Surrogate-model predictions

Pmn21 AgCd2GaS4(010) on F-43m BeTe(111)B | ML-r2SCAN+rVV10 | interfacial work of separation: 0.81 J/m^2